Estimated by a model fitted to DFT

Pm-3m KHgF3(100) on I4/mmm Ca4As2O(001) | surrogate r2SCAN+rVV10 | work of interfacial separation 2.76 J m-2
α-CaF2(110)/orthorhombic CaSO4(100) stack | surrogate r2SCAN+rVV10 | work of interfacial separation 0.47 J m-2
pyrite-type PdSb2(100)/tetragonal CuMnAs(100) stack | surrogate r2SCAN+rVV10 | work of interfacial separation 1.53 J m-2
tetragonal Hf3Te2(001)/monoclinic Sb2AsS2(20-1) stack | surrogate r2SCAN+rVV10 (remark: this method failed a lab check: work of separation) | work of interfacial separation 0.35 J m-2
orthorhombic Te2SO7(010)/cubic HfPdSn(100) stack | surrogate r2SCAN+rVV10 | work of interfacial separation 0.94 J m-2
Fm-3m Pd(110) on R-3m PdCoO2(0001) | surrogate r2SCAN+rVV10 | work of interfacial separation 3.65 J m-2
Ca(001) in contact with Al-terminated 211 MAX-structured Ti2AlC(0001) | surrogate r2SCAN+rVV10 (remark: this method has passed no lab check, and failed one on pairs that react) | work of separation (WoS) 1.51 J m-2
cubic YIr2(110)/cubic HfW2(110) stack | surrogate r2SCAN+rVV10 | work of interfacial separation 6.24 J m-2
rhombohedral HgIn(10-14)/hcp Er(10-10) stack | surrogate r2SCAN+rVV10 | work of interfacial separation 2.52 J m-2
Fd-3m YIr2(110) on P63/mmc Ti2InN(0001) | surrogate r2SCAN+rVV10 | work of interfacial separation 5 J m-2
orthorhombic PtSi(100)/tetragonal MgSiAs2(001) stack | surrogate r2SCAN+rVV10 (remark: this method failed a lab check: work of separation) | work of interfacial separation 2.12 J m-2
ilmenite-type CaSnO3(01-12)/tetragonal InGaP2(100) [zincblende (110)] stack | surrogate r2SCAN+rVV10 | work of interfacial separation 1.18 J m-2
bcc Cr(100)/cubic PbTe(100) stack | surrogate r2SCAN+rVV10 (remark: this method failed a lab check: work of separation) | work of interfacial separation 1.55 J m-2
Fm-3m YSe(100) on Pnma SrHfO3(010) | surrogate r2SCAN+rVV10 (remark: this method failed a lab check: work of separation) | work of interfacial separation 1.45 J m-2
3C-Ag(100)/hexagonal CrSb(10-10) stack | surrogate r2SCAN+rVV10 | work of interfacial separation 1.45 J m-2
B32 LiGa(100)/cubic TiN(100) stack | surrogate r2SCAN+rVV10 | work of interfacial separation 1.55 J m-2